Estimated by a model fitted to DFT

Q: What does ML-predicted r2SCAN+rVV10 give for tetragonal AgInS2(110) covered by cubic NiAl(110) (remark: this method failed a lab check: work of separation)?
A: The work of separation per unit area is 1.4 J m⁻².

Task: estimate the ML-predicted r2SCAN+rVV10 result for Pm-3n V3Si(100) on R-3m NaYS2(0001) (remark: this method failed a lab check: work of separation).
Answer: work of separation per unit area 0.9 J m⁻²

Q: What does ML-predicted r2SCAN+rVV10 give for hexagonal Re(10-10) covered by anti-ThCr2Si2-type Gd2BiO2(101)?
A: The work of separation per unit area is 2.1 J m⁻².

Task: estimate the ML-predicted r2SCAN+rVV10 result for half-Heusler LiZnN(110) covered by CaFe2O4-type SrIn2O4(001).
Answer: work of separation per unit area 1.6 J m⁻²

Q: What does ML-predicted r2SCAN+rVV10 give for hcp Lu(10-11) covered by monoclinic Co2Al9(101)?
A: The work of separation per unit area is 3.4 J m⁻².

Q: What does ML-predicted r2SCAN+rVV10 give for Cmcm NiB(010) on C2/c Li3TaO4(001) (remark: this method failed a lab check: work of separation)?
A: The work of separation per unit area is 1.6 J m⁻².

Task: estimate the ML-predicted r2SCAN+rVV10 result for P63/mmc Re(10-10) on Im-3m W(100).
Answer: work of separation per unit area 5.7 J m⁻²

Task: estimate the ML-predicted r2SCAN+rVV10 result for Pm-3m TaIr3(110) on P-43m Cu3VS4(110) (remark: this method failed a lab check: work of separation).
Answer: work of separation per unit area 2.6 J m⁻²

Q: What does ML-predicted r2SCAN+rVV10 give for L21 Co2FeAl(111) covered by tetragonal Nb4O5(101)?
A: The work of separation per unit area is 3 J m⁻².

Q: What does ML-predicted r2SCAN+rVV10 give for Cmc21 Al4CO4(110) on P42/mnm MgF2(100)?
A: The work of separation per unit area is 1 J m⁻².

Q: What does ML-predicted r2SCAN+rVV10 give for rhombohedral Sr2NBr(10-14) covered by cubic Rb2Se(110)?
A: The work of separation per unit area is 0.4 J m⁻².

Task: estimate the ML-predicted r2SCAN+rVV10 result for α-B6O(01-12) covered by chalcopyrite CuBS2(101).
Answer: work of separation per unit area 1.8 J m⁻²

Task: estimate the ML-predicted r2SCAN+rVV10 result for cubic AlP(111)B covered by InSe(0001) (P6_3/mmc).
Answer: work of separation per unit area 0.2 J m⁻²

Task: estimate the ML-predicted r2SCAN+rVV10 result for orthorhombic SrGd2O4(100) covered by fcc Rh(111) (remark: this method failed a lab check: work of separation).
Answer: work of separation per unit area 1 J m⁻²

Q: What does ML-predicted r2SCAN+rVV10 give for orthorhombic InI(001) covered by orthorhombic RuB2(100) (remark: this method failed a lab check: work of separation)?
A: The work of separation per unit area is 1 J m⁻².

Q: What does ML-predicted r2SCAN+rVV10 give for hexagonal Ti(10-10) covered by fluorite-type NiSi2(111)?
A: The work of separation per unit area is 4.1 J m⁻².

Q: What does ML-predicted r2SCAN+rVV10 give for tetragonal BaTiO3(100) covered by orthorhombic AlO2H(100)?
A: The work of separation per unit area is 0.9 J m⁻².

Q: What does ML-predicted r2SCAN+rVV10 give for trigonal Sb2Te(0001) covered by hexagonal TaB2(10-12)?
A: The work of separation per unit area is 1.5 J m⁻².

Task: estimate the ML-predicted r2SCAN+rVV10 result for tetragonal Hf2Ge(112) covered by orthorhombic Pd3Te2(010).
Answer: work of separation per unit area 3.4 J m⁻²

Q: What does ML-predicted r2SCAN+rVV10 give for Pm-3m LaSn3(110) on I4/m Ti5Se4(110)?
A: The work of separation per unit area is 0.9 J m⁻².

Q: What does ML-predicted r2SCAN+rVV10 give for trigonal SrSb2O6(10-12) covered by MAX-phase Ti2AlN(0001) (remark: this method failed a lab check: work of separation)?
A: The work of separation per unit area is 3.9 J m⁻².

Task: estimate the ML-predicted r2SCAN+rVV10 result for trigonal Ta2C(0001) covered by D03 Fe3Al(110).
Answer: work of separation per unit area 4.8 J m⁻²

Q: What does ML-predicted r2SCAN+rVV10 give for rhombohedral Ba3As2O8(01-12) covered by cubic AgCl(110)?
A: The work of separation per unit area is 1 J m⁻².

Q: What does ML-predicted r2SCAN+rVV10 give for tetragonal Zr3GeO8(101) covered by trigonal La2O2S(01-11)?
A: The work of separation per unit area is 1.1 J m⁻².